# Surrogate-model predictions (not first-principles results)

crystal, space group, case, theory, remark, result
MgSr₃Na₄P₄, "I4mm, no. 107", vacancy on the phosphorus sublattice, ML-hybrid DFT (HSE06), further charges may be stable, transition level above valence band (+1/0) 1.7 eV
InP3O9, Cc, -, ML-DFT (r2SCAN), -, static permittivity 5.6
Ni₃ZnCaO₇, "P-4, no. 81", temperature: 300, ML-DFT (r2SCAN), -, mean lattice thermal conductivity with one isotope of each element at 300 K by the Boltzmann equation in r2SCAN 6 W/(m K)
Zn₄YSc, "Pmmm, no. 47", -, ML-DFT (r2SCAN), -, plasma frequency 4.9 eV
Co₃Sr₄O₁₀, "P2₁/c, no. 14", "neutral vacancy on the oxygen sublattice, O-rich conditions", ML-r²SCAN+rVV10, -, defect formation energy 1.1 eV
HfW2O8, P213, interstitial H, ML-DD-RSH-CAM, further charges may be stable, transition level above valence band (0/-1) 6.1 eV
a-B₂₄Co₈Fe₆₈, -, -, ML-DFT (r2SCAN), a learned potential made the glass, density 7.4 g/cm³
ordered MgTe₀.₅Se₀.₅, "P4/mmm, no. 123", -, ML-DFT (r2SCAN), -, mean lattice thermal conductivity with one isotope of each element at 300 K by the Boltzmann equation in r2SCAN 4 W/(m K)